At the ML-r²SCAN level, ScSe in contact with CdTe (001) shows an interfacial energy of -0.2 J/m2.

According to ML-r²SCAN, Zr3Cu4Si2 on β-Ga2O3(-201) has an interfacial energy of -2.6 J/m2.

At the ML-r²SCAN level, Lu$_5$Si$_3$ in contact with 6H-SiC (000$\bar{1}$) shows an interfacial energy of 1.7 J/m2.

At the ML-r²SCAN level, Au$_2$Ga in contact with Si (001), with interfacial Y shows an interfacial energy of 0.1 J/m2.

According to ML-r²SCAN, W5Si3 on ZnO(0001) has an interfacial energy of 0.6 J/m2.

At the ML-r²SCAN level, LaRu$_2$ in contact with diamond (110) shows an interfacial energy of 3.4 J/m2.

At the ML-r²SCAN level, V$_2$B$_3$ in contact with F-terminated diamond (111) shows an interfacial energy of -2.5 J/m2.

At the ML-r²SCAN level, Ni in contact with InAs (001) shows an interfacial energy of 0.8 J/m2.

At the ML-r²SCAN level, Y$_3$Si$_5$ in contact with AlN (000$\bar{1}$) shows an interfacial energy of 1.4 J/m2.

At the ML-r²SCAN level, Au$_3$In in contact with AlN (10$\bar{1}$0) shows an interfacial energy of 1.6 J/m2.

At the ML-r²SCAN level, VGe2 on Cd2SeTe(001) shows an interfacial energy of 1.1 J/m2.

According to ML-r²SCAN, ScIn$_3$ in contact with GaSb (110) has an interfacial energy of 0.4 J/m2.

According to ML-r²SCAN, Zr$_3$In in contact with SiGe (110) has an interfacial energy of -0.4 J/m2.

At the ML-r²SCAN level, Pd$_3$B in contact with AlP (001) shows an interfacial energy of 0.5 J/m2.

According to ML-r²SCAN, NbPtSi in contact with 6H-SiC (000$\bar{1}$) has an interfacial energy of 1.9 J/m2.

According to ML-r²SCAN, Y$_3$Ge$_5$ in contact with CdSe (000$\bar{1}$) has an interfacial energy of -1.2 J/m2.

According to ML-r²SCAN, Zr$_5$Si$_3$ in contact with BeTe (001) has an interfacial energy of 0.6 J/m2.

At the ML-r²SCAN level, Y3Si5 on InGaAs2(001) shows an interfacial energy of 0.0 J/m2.

At the ML-r²SCAN level, ScNiSi in contact with 4H-SiC (000$\bar{1}$) shows an interfacial energy of 1.7 J/m2.

According to ML-r²SCAN, AuPb$_2$ in contact with Si (111), with interfacial Ca has an interfacial energy of 0.3 J/m2.

According to ML-r²SCAN, Rh$_2$Sb in contact with BeTe (110) has an interfacial energy of 0.7 J/m2.

According to ML-r²SCAN, Ag in contact with 3C-SiC (110) has an interfacial energy of 2.5 J/m2.

According to ML-r²SCAN, Mo$_3$Si in contact with Ga$_2$AsSb (001) has an interfacial energy of 1.5 J/m2.

According to ML-r²SCAN, Ta$_2$Ni in contact with Ga$_2$AsP (001) has an interfacial energy of 0.6 J/m2.